Predictions of a model fitted to DFT for known or invented materials (not first-principles results).

Calculations on P63/mmc Ru(0001) on Cmc21 Bi2GeO5(110) with ML-r²SCAN+rVV10 with HSE06 band edges (remark: this method failed a lab check) yield an n-type Schottky barrier of 0.9 eV. Calculations on the SiGe (Ge content 46.875%)/SiGe (Ge content 84.375%) heterojunction, pseudomorphic on Si0.3125Ge0.6875(001) with ML-HSE06 + SOC (remark: this method failed a lab check) yield an Ev(Si0.53125Ge0.46875) - Ev(Si0.15625Ge0.84375) of -0.3 eV. With ML-DFT-r2SCAN, we obtain for La5Sc2Mg (I4mm) a bulk elastic modulus of 30 GPa. With ML-r²SCAN+rVV10, we obtain for the (1 1 0) triclinic C23H34O3 surface (#1) (from the bulk band edges) an IP of 5.3 eV. With ML-r²SCAN+rVV10 with HSE06 band edges, we obtain for an AlPO4(10-10) [P3121]/ZnGeN2(010) [Pna21] stack an Ev(AlPO4) - Ev(ZnGeN2) of -3.6 eV. Calculations on monoclinic Ca3P14 (#14) with ML-DFT-r2SCAN yield a r2SCAN high-frequency relative permittivity of 7.4. Calculations on a neutral Te vacancy in CdZnTe2 (R3m) (Te-rich) with ML-r²SCAN+rVV10 yield an E_f of 2.4 eV. Calculations on glassy Ga0.73Y0.27O1.5 with an ML model of a learned potential yield a mass per unit volume of 4.5 g/cm^3. Calculations on monoclinic Ba3Co2SiNi9P4 (#6) with ML-DFT-r2SCAN yield a predicted E_gap of 0.0 eV. With ML-DFT-r2SCAN, we obtain for glassy Si0.52P0.48O2.24 (remark: a learned potential made the glass) a static relative permittivity εr of 4.4. With ML-r²SCAN+rVV10, we obtain for tetragonal Sr3Sc2S6 (#120) a hole effective mass of 0.9 mₑ. Calculations on Ir3Mo on amorphous SiO2 with ML-DFT-r2SCAN (remark: a learned potential made the glass; this method failed a lab check) yield a metal gate effective work function of 4.7 eV.